These calculated values have been blurred a little, so none is exact

[approximate HSE06] 2H-AlN, interstitial N complexed with interstitial N (N_i–N_i): (-/2-) level's depth below the conduction band minimum = 1.98 eV